Output of a DFT surrogate for materials that may not exist

a-TaLaMgOxNy (Ta:La:Mg = 61:28:11, O:N = 88:12) was studied in ML-r2SCAN (remark: a learned potential made the glass), where its per-atom formation energy equals -2.89 eV per atom.
MgPtTeO₆ in R3̄m was studied in ML-HSE06, where its predicted band gap equals 3.84 eV.
Within ML-r²SCAN on a learned potential's paths, Zn diffusing interstitially in SrZnOTe in R3m (ion charge: 2, path: the easiest) is found to have an Em of 0.38 eV.
F on O's site in BaAl2(P2O7)2 in P-1 was studied in ML-HSE06 (remark: further charges may be stable), where its acceptor level (1-/0) above Ev equals 4.72 eV.
a VNi₂ contact on InP (001) was studied in ML-r²SCAN with HSE06 band edges (remark: this method failed a lab check), where its ΦBn equals 0.38 eV.
Mg₃Al₅Sn₂Pd₂ in P4̄m2 was studied in ML-r2SCAN, where its intraband plasma frequency equals 4.88 eV.
the hexagonal SrAg₅ (101̄0)/rhombohedral Sr₃P₂O₈ (0001) interface was studied in ML-r²SCAN+rVV10 with HSE06 band edges (remark: this method failed a lab check), where its ΦBn equals 3.08 eV.
Sr₂AgAu₆Al in C2/m was studied in ML-r2SCAN, where its predicted band gap equals 0.00 eV.
Within ML-r²SCAN+rVV10, an YTiO₃(041) slab in Cmmm is found to have an ionisation energy of 3.08 eV.
Fm-3m CeO2(111) on F-43m CdTe(110) was studied in ML-r²SCAN+rVV10 with HSE06 band edges, where its valence band offset Ev(CeO₂) − Ev(CdTe) equals -2.31 eV.
Within ML-r²SCAN+rVV10, rhombohedral BaTiO₃ (112̄0) deposited on orthorhombic GaO₂H (100) (remark: this method failed a lab check) is found to have an ideal work of separation of 1.13 J/m2.
a-Si₀.₄₆Mg₀.₃₅K₀.₁₉O₁.₃₆₅ was studied in ML-r²SCAN+rVV10 (remark: a learned potential made the glass), where its energy of formation ΔEf equals -2.91 eV per atom.
Within ML-r²SCAN with HSE06 band edges, a Ta self-interstitial in Ba₂Ta₂O₇ in Cmc2₁ (in the growth that favours it most) (remark: further charges may be stable) is found to have a midgap formation energy of -2.72 eV.
the interface of BaSnO₃ with PbTi₀.₅Ge₀.₅O₃, pseudomorphic on YInO₃(001) was studied in an ML model of a dielectric-dependent hybrid + SOC (remark: this method failed a lab check), where its conduction band offset Ec(PbTi₀.₅Ge₀.₅O₃) − Ec(BaSnO₃) equals 1.05 eV.
RbLaW₂O₈ in C2/m (at 300 K) was studied in ML-r2SCAN, where its κL (isotopically pure) equals 2.41 W/(m K).
The neutral O vacancy in Nd₂₈C₂O₄₁ in P3 (O-rich) was studied in ML-r2SCAN, where its formation enthalpy equals 5.79 eV.
Within ML-r2SCAN, C₈H₁₀N₂O₄ in P1̄ is found to have a bulk modulus B0 of 14.1 GPa.
Within ML-r²SCAN+rVV10, the (211) surface of Al3Se4 in Pm-3n is found to have a surface energy γ of 0.14 J/m2.
Within ML-r²SCAN+rVV10, the dilute limit of Fe doping in Sb in R3̄m is found to have a solution energy referenced to the solute's elemental chemical potential of 1.74 eV.
Within ML-r2SCAN, Rb2Zn2O3 in P21/c is found to have an ε_inf of 3.60.
Hf (0001) on Li-terminated LiAlO₂ (101) was studied in ML-r²SCAN+rVV10 with HSE06 band edges, where its ΦBn equals 1.49 eV.
CsNdS₂ in P6₃/mmc was studied in ML-r²SCAN, quasi-harmonic to first order, where its mean linear thermal expansion coefficient at room temperature from r2SCAN equals 14.8 ppm/K.
AgZn on Si(110), with segregated Bi was studied in ML-r²SCAN with HSE06 band edges (remark: this method failed a lab check), where its ΦBn equals 0.52 eV.
an orthorhombic BaI₂ (100)/tetragonal SnO₂ (100) heterostructure was studied in ML-r²SCAN+rVV10 with HSE06 band edges, where its valence band offset Ev(BaI₂) − Ev(SnO₂) equals 2.08 eV.
LaInB₁₂ in Fm3̄m was studied in ML-r²SCAN, quasi-harmonic to first order, where its mean linear thermal expansion coefficient at room temperature from r2SCAN equals 5.3 ppm/K.
Within ML-r2SCAN, the crystalline WAlN₂/ZrO₂ interface, interfacial oxygen 7 nm⁻² (remark: a learned potential made the glass) is found to have an unrelaxed W_sep of 4.83 J/m2.
F diffusion via vacancies in CsNiF₃ in Pm3̄m (ion charge: -1, path: the easiest) was studied in ML-r²SCAN on a learned potential's paths, where its Em equals 0.63 eV.
Within ML-r²SCAN with hybrid band edges, amorphous Pr2O3 on monolayer WS2 (remark: a learned potential made the glass; this method failed a lab check; 4f levels left out) is found to have a conduction band offset (Pr₂O₃ relative to WS₂) of 3.18 eV.
Within ML-r²SCAN with hybrid band edges, the Ta₀.₉Nb₀.₁O₂.₁₄N₀.₂₄/GaN insulator-semiconductor interface (remark: a learned potential made the glass; this method failed a lab check) is found to have a conduction band offset (Ta₀.₉Nb₀.₁O₂.₁₄N₀.₂₄ relative to GaN) of 0.93 eV.
Within ML-r2SCAN, a stack with a mixed oxide of gadolinium (50%) and lanthanum (50%) between amorphous SiO₂ and amorphous HfO₂ at a coverage of 10.9×10¹⁴ cations/cm² (remark: a learned potential made the glass; this method failed a lab check; the HfO2 is largely crystalline) is found to have a threshold voltage shift of -0.561 V.
HfMn₃N₂As₂ in P3m1 was studied in ML-r2SCAN, where its shear modulus μ equals 62 GPa.
a trigonal Ge₂Sb₂Te₅ (0001)/monoclinic In₂Ge₂O₇ (010) heterostructure was studied in ML-r²SCAN+rVV10 with HSE06 band edges, where its valence band offset Ev(Ge₂Sb₂Te₅) − Ev(In₂Ge₂O₇) equals 2.69 eV.